Compound; Space group; Case; Theory; Remark; Result
holmium orthoniobate; #88; -; ML-r2SCAN shifted to the HSE06 gap; -; direct absorption onset at α = 1 μm⁻¹ 5.6 eV
Ra2MgSn6O6N6; R-3; -; ML-r²SCAN; -; splitting between the lowest and second-lowest conduction bands 2.0 eV
PtPd8BaLa2; #166; -; ML-r²SCAN; -; reflectance (λ = 650 nm) 56 %
Na(110) on Li2O(110) (antifluorite structure); -; -; ML-r2SCAN+rVV10; -; interfacial distance 2.4 Å
Pd6Sn4Cu2RaS40; #19; -; ML-r2SCAN+rVV10; -; mh* along c 4 mₑ
Ti2HfRa3O9; #164; -; ML-HSE; -; index of refraction 2.2
TiV3Sb2As2; #143; -; ML-r²SCAN; -; small-sphere absorption in water over the 700–1350 nm range 4.9 μm²/μm³
BiInF4; I41/amd; -; ML-r2SCAN shifted to the HSE06 gap; -; estimated E_onset − Eg 0.20 eV
Mo4Fe3Nb8C6O3; #187; -; ML-r²SCAN; -; average interband ε₂ between 800 and 2500 nm 43
Ga3Pt3Mg; #160; -; ML-r²SCAN; -; real part of the relative permittivity at 633 nm -7
SrCuAs; P63/mmc; Se on As's site, in the growth that favours it most; ML-r2SCAN with HSE06 band edges; further charges may be stable; ΔEf(q = +1) with the Fermi energy at the VBM 1.5 eV
AlNi6Zn; #123; -; ML-r²SCAN; -; relative change in magnetic moment per unit volumetric strain, (dM/M)/(dV/V) 1.0